{"formula": "NaH₂SeTe₄·2H₂O", "sg": "P2₁2₁2₁, #19", "xc": "ML-DFT-r2SCAN", "mean electron effective mass [m_e]": 0.80}
{"formula": "ZnBe2Se2Te", "sg": "Imm2", "xc": "ML-DFT-r2SCAN", "shear modulus [GPa]": 42.0}
{"formula": "Al₅LiO₂N₄", "sg": "Pmc2₁, #26", "xc": "ML-DFT-r2SCAN", "shear modulus [GPa]": 98}
{"formula": "hexagonal NaO(101̄0)/cubic InP(110)", "xc": "ML-r2SCAN+rVV10 with HSE06 band edges", "valence offset (film less substrate) [eV]": -1.18}
{"formula": "AgIn₃As₅S", "sg": "P1̄, #2", "xc": "ML-r2SCAN+rVV10", "shear modulus [GPa]": 20.3}
{"formula": "ordered Sn₀.₅Ge₀.₅F₂", "sg": "P2₁, #4", "xc": "ML-r2SCAN+rVV10", "hole mass [m_e]": 2.83}
{"formula": "Nb₂BaN₄", "sg": "P2₁, #4", "xc": "ML-DFT-HSE06", "static dielectric constant": 14.2}
{"formula": "Fm-3m Pt(111) on I-42m Cu2HgSiTe4(001)", "xc": "ML-r2SCAN+rVV10 with HSE06 band edges", "remark": "this method failed a lab check", "electron barrier [eV]": 0.30}